All values below are estimates from a machine-learned model of what the named method would give, not calculations or measurements. Some random noise has been added.

For the dopant segregation energy for a single B atom replacing Si at the junction of HfGe and Si(111) (remark: an idealized interface), the surrogate r2SCAN value is about -0.95 eV.
Property: segregation energy per atom (most stable interface position minus a position inside the semiconductor); system: the Be-on-Si substitution at the interface of Si(001) with an overlayer of CuAl (relaxed from COD 9017528) (remark: an idealized interface); surrogate r2SCAN value: about -1.8 eV.
With surrogate r2SCAN, the segregation energy (final minus initial energy as the dopant leaves the semiconductor interior for the best interface site) for Cu at an interstitial site at the interface that Ge(111) forms with MoNi3 (remark: an idealized interface) is -1.4 eV.
Evaluating the best-site segregation energy for an interstitial Li atom at the Ge(001) face beneath a layer of Y3Si5 (remark: an idealized interface) with surrogate r2SCAN gives -0.97 eV.
The entry for Mg on the Si sublattice at the buried interface of W (bcc)-covered Si(111) (remark: an idealized interface) records the surrogate r2SCAN segregation energy (best interface site versus semiconductor bulk, negative values favour pile-up) as about -2.5 eV.
The surrogate r2SCAN value of the dopant segregation energy (best interface site relative to the semiconductor interior, negative if the interface is preferred) for an extra W atom between lattice sites in the interfacial region of ZrNi3/Si(001) (remark: an idealized interface) is -2.0 eV.
The surrogate r2SCAN number for the interfacial segregation energy of a single In atom replacing Si sitting between the YGe film and the Si(111) surface (remark: an idealized interface) is -1.2 eV.
We report the surrogate r2SCAN segregation energy for a single vanadium interstitial at the interface of Rh2Sb on Si(110) (remark: an idealized interface) as -2.63 eV.
For a single Ti interstitial located at the SiGe(001)/Li boundary (remark: an idealized interface), the segregation energy per dopant atom expected from surrogate r2SCAN is -0.7 eV.
Modelling substitutional Be at the interface of Sb on Ge(110) (remark: an idealized interface) with surrogate r2SCAN, one finds that the segregation energy (minimum dopant energy over interface sites minus its energy within the semiconductor) is -0.4 eV.
Note on an interface between Pt3Si and Ge(001) containing one Pd atom in an interstitial position (remark: an idealized interface): segregation energy (energy change on moving the dopant from inside the semiconductor to its most stable interface site) with surrogate r2SCAN is about -2.17 eV.
